ML estimates for known or invented materials (not first-principles results)

Within ML-DFT-PBEsol, a (0001)-oriented surface of TiPt₃Al₂ (P3̄m1) is found to have a surface energy of 1.25 J m-2.